Calculated results with some random noise added

* alpha-gallium nitride, F_i-Sn_Ga complex: approximate HSE06 hybrid DFT (remark: F_i can rearrange into a lower defect) pairing energy (> 0 is attractive) for Fermi energy at the conduction band edge 0.28 eV
* monoclinic hafnium oxide, Zr_Hf-F_O complex: approximate HSE06 hybrid DFT pairing energy (> 0 is attractive) for Fermi energy at mid-gap 0.01 eV
* c-silicon, F_i-Se_Si complex: approximate HSE06 hybrid DFT pairing energy (> 0 is attractive) for neutral pair from neutral constituents 1.97 eV
* wurtzite AlN (space group P63mc), Ge on Al's site next to S on N's site: approximate HSE06 hybrid DFT pairing energy (> 0 is attractive) for (Ge_Al–S_N)⁺² formed from Ge_Al⁺¹ + S_N⁺¹ -0.69 eV
* low quartz (silica), Zr_Si-Hf_Si complex: approximate HSE06 hybrid DFT pairing energy (> 0 is attractive) for (Hf_Si–Zr_Si)⁰ formed from Hf_Si⁰ + Zr_Si⁰ -0.54 eV
* rutile germanium dioxide (space group P42/mnm), V_O-V_O complex: approximate HSE06 hybrid DFT pairing energy (> 0 is attractive) for neutral pair from neutral constituents 1.43 eV
* HfSiO4 (space group I41/amd), P on Si's site next to Si on Hf's site: approximate HSE06 hybrid DFT pairing energy (> 0 is attractive) for (P_Si–Si_Hf)⁻¹ formed from P_Si⁺¹ + Si_Hf⁻² 1.04 eV
* 4H-silicon carbide (space group P63mc), Ti_Si-Ge_Si complex: approximate HSE06 hybrid DFT pairing energy (> 0 is attractive) for Fermi energy at the conduction band edge 0.19 eV
* rutile titanium dioxide, diffusion of the F_O-V_O complex, q=+3: approximate r2SCAN meta-GGA (remark: The guest and the vacancy have formal charges of one sign, so they may repel, and be kept together only by the definition) migration barrier in all three dimensions 1.35 eV
* beta-Ga2O3 (space group C2/m), C on O's site next to Fe on Ga's site: approximate HSE06 hybrid DFT (remark: the host may rearrange around C_O–Fe_Ga(+5); C_O–Fe_Ga(+5) may not be converged) trap level Et − Ev (+3/+5) 2.31 eV
* cubic gallium antimonide, V_Ga-Zn_Ga complex: approximate HSE06 hybrid DFT pairing energy (> 0 is attractive) for (Zn_Ga–V_Ga)⁻⁴ formed from Zn_Ga⁻¹ + V_Ga⁻³ -0.7 eV
* bixbyite yttrium oxide, V_Y-Zr_Y complex: approximate HSE06 hybrid DFT (remark: the host may rearrange around Zr_Y–v_Y(+2); the host may rearrange around v_Y(+2); a lower state of v_Y(+2) may be missing) pairing energy (> 0 is attractive) for Fermi level at the host's own trapped hole's level -0.52 eV